# Properties predicted by machine learning for known or invented materials

ML-r²SCAN+U run on Li₄MgNiO₄ in C2, monoclinic finished: estimated band gap = 3.17 eV
ML-r²SCAN+rVV10 run on I-42m Cu₂CdSiTe₄(001) on top of I4/m XeIF₇(001) (remark: this method failed a lab check) finished: work of separation = 0.35 J/m^2